Predictions of a model fitted to DFT (not calculations).

crystal & symmetry & theory & size of hydrostatic d [pC/N] \\
\hline
Al4Zn5GeAs2S14 & No. 5 & ML-r2SCAN meta-GGA & 2.0 \\